Ga₆Se (P4/mmm, no. 123) was studied in ML-r²SCAN+rVV10, from the Fermi surface, where its directionally averaged Drude plasma energy equals 7.01 eV.
Within ML-r2SCAN, Zr₄Mo₂V₃C₃ (C2/c, no. 15) is found to have a bare plasma frequency ωpl of 2.28 eV.